Surrogate-model predictions

Ta(110) deposited on VP(10-10) was studied in ML-estimated r²SCAN+rVV10, where its interface separation energy equals 4.29 J/m^2.
R-3c LaCuO3(10-14) on Pm-3m ScPt(110) was studied in ML-estimated r²SCAN+rVV10, where its interface separation energy equals 4.14 J/m^2.
GeSe(100) deposited on YNiBi(110) was studied in ML-estimated r²SCAN+rVV10, where its interface separation energy equals 1 J/m^2.
Pm-3m ZrRu(100) on P4/mmm FePd(101) was studied in ML-estimated r²SCAN+rVV10, where its interface separation energy equals 3.86 J/m^2.
CrB(021) deposited on BeF2(10-10) was studied in ML-estimated r²SCAN+rVV10 (remark: this method failed a lab check: work of separation), where its interface separation energy equals 0.79 J/m^2.
Within ML-estimated r²SCAN+rVV10, NbAs(001) deposited on MgO(100) (remark: this method failed a lab check: work of separation) is found to have an interface separation energy of 1.1 J/m^2.
Within ML-estimated r²SCAN+rVV10, Ti3B4(001) deposited on Bi2O2Te(112) (remark: this method failed a lab check: work of separation) is found to have an interface separation energy of 2.7 J/m^2.
Within ML-estimated r²SCAN+rVV10, BaSnO3(110) deposited on DyCl3(010) is found to have an interface separation energy of 0.39 J/m^2.
Nb3B4(101) deposited on RuSb2(010) was studied in ML-estimated r²SCAN+rVV10 (remark: this method failed a lab check: work of separation), where its interface separation energy equals 2.35 J/m^2.
Within ML-estimated r²SCAN+rVV10, MgCu2(111) deposited on RhF3(0001) (remark: this method failed a lab check: work of separation) is found to have an interface separation energy of 4.71 J/m^2.
V3B2(110) deposited on MoSi2(110) was studied in ML-estimated r²SCAN+rVV10, where its interface separation energy equals 4.76 J/m^2.
Pb2OClF(010) deposited on CrN(100) was studied in ML-estimated r²SCAN+rVV10, where its interface separation energy equals 0.71 J/m^2.
Within ML-estimated r²SCAN+rVV10, Fm-3m Ir2P(110) on Fd-3m MgAl2O4(100) (remark: this method failed a lab check: work of separation) is found to have an interface separation energy of 1.63 J/m^2.
C2/c Ta6S(100) on Im-3m Ta(110) was studied in ML-estimated r²SCAN+rVV10, where its interface separation energy equals 4.31 J/m^2.
Au(110) deposited on cubic C(110) was studied in ML-estimated r²SCAN+rVV10 (remark: this method failed a lab check: work of separation), where its interface separation energy equals 2.01 J/m^2.
CuAlS2(110) deposited on CaCN2(01-12) was studied in ML-estimated r²SCAN+rVV10, where its interface separation energy equals 1.16 J/m^2.
Ru5Si3(110) deposited on Cu3NbS4(110) was studied in ML-estimated r²SCAN+rVV10 (remark: this method failed a lab check: work of separation), where its interface separation energy equals 1.76 J/m^2.
Ti2C(100) deposited on CuInTe2(001) was studied in ML-estimated r²SCAN+rVV10 (remark: this method failed a lab check: work of separation), where its interface separation energy equals 2.29 J/m^2.
Within ML-estimated r²SCAN+rVV10, I4/mmm ZrH2(112) on P21/c LaVO4(001) (remark: this method failed a lab check: work of separation) is found to have an interface separation energy of 1.54 J/m^2.
Within ML-estimated r²SCAN+rVV10, Zr9S2(001) deposited on FePt(001) is found to have an interface separation energy of 4.67 J/m^2.
Within ML-estimated r²SCAN+rVV10, Li(100) deposited on ScSi(111) is found to have an interface separation energy of 1.39 J/m^2.
Within ML-estimated r²SCAN+rVV10, RuAl(100) deposited on Cu3Al(021) is found to have an interface separation energy of 4.22 J/m^2.
Pnma Nb2C(100) on Cmcm InI(010) was studied in ML-estimated r²SCAN+rVV10 (remark: this method failed a lab check: work of separation), where its interface separation energy equals 2.11 J/m^2.
HgPo(100) deposited on ZnIn2Te4(100) was studied in ML-estimated r²SCAN+rVV10 (remark: this method failed a lab check: work of separation), where its interface separation energy equals 0.32 J/m^2.
Within ML-estimated r²SCAN+rVV10, Pm-3m PdCu3(110) on Cmc21 Si2N2O(110) (remark: this method failed a lab check: work of separation) is found to have an interface separation energy of 1.88 J/m^2.
Within ML-estimated r²SCAN+rVV10, Fm-3m LaH2(111) on P-3m1 Mg3Sb2(0001) (remark: this method failed a lab check: work of separation) is found to have an interface separation energy of 1.22 J/m^2.
Within ML-estimated r²SCAN+rVV10, P63/mmc Re(10-10) on Ibam SiS2(010) (remark: this method failed a lab check: work of separation) is found to have an interface separation energy of 2.01 J/m^2.
PbSe(111) deposited on Cd2GeAs4(100) was studied in ML-estimated r²SCAN+rVV10, where its interface separation energy equals 0.51 J/m^2.
SnO2(100) deposited on AgCu2PS4(110) was studied in ML-estimated r²SCAN+rVV10, where its interface separation energy equals 0.41 J/m^2.
Tb(10-10) deposited on Ti3AlC2(0001) was studied in ML-estimated r²SCAN+rVV10, where its interface separation energy equals 2.9 J/m^2.
PtAl(111) deposited on WSi2(110) was studied in ML-estimated r²SCAN+rVV10, where its interface separation energy equals 3.44 J/m^2.
Within ML-estimated r²SCAN+rVV10, Nb(110) deposited on Zr2InN(10-10) is found to have an interface separation energy of 2.01 J/m^2.